Surrogate-model predictions

Within ML-predicted HSE06, an extra O atom between lattice sites as a nearest neighbour of the K interstitial in ferroelectric orthorhombic HfO2 (remark: shallow levels aren't counted) is found to have a ε(+1/-1) − E_V of 2.07 eV.